| Crystal | Symmetry | Theory | Maximum longitudinal phonon frequency at the Gamma point [cm^-1] |
|---|---|---|---|
| CAsOF7 | P-1 | ML-r²SCAN | 1600 |